compound	symmetry	functional	result
rubidium niobate	C2/m	ML-DFT (r2SCAN)	electronic permittivity by r2SCAN 3.62
RbAgThSe3	Cmcm	ML-DFT (r2SCAN)	electronic permittivity 5.66
ZnO2	Pnnm	ML-HSE06, on the structure from r²SCAN	electronic permittivity 3.76
Li2CaTiV2O9	C2/m	ML-hybrid DFT (HSE06)	electronic permittivity 3.82
Y₂CoTiO₆	P2₁/c	ML-r²SCAN+U and HSE06	electronic permittivity 4.65
ScIn₂SiCN₃	P1̄	ML-DFT (r2SCAN)	electronic permittivity 6.88
VCrCu2F14	P21/c	ML-hybrid DFT (HSE06)	electronic permittivity 3.03
Ba₂Mn₂AlF₁₁	P3₂	ML-hybrid DFT (HSE06)	electronic permittivity 2.24
B₄N₂Se₃	C2/m	ML-hybrid DFT (HSE06)	electronic permittivity 5.06
RbTi2Cu3Cl9	I41/a	ML-hybrid DFT (HSE06)	electronic permittivity 3.63
Fe₃Rh₂Si₃O₁₂	Ia3̄d	ML-HSE06, on the structure from r²SCAN+U	electronic permittivity 4.25
Fe₃Ag₆Sn₂GeS₁₂	P4̄3n	ML-hybrid DFT (HSE06)	electronic permittivity 6.51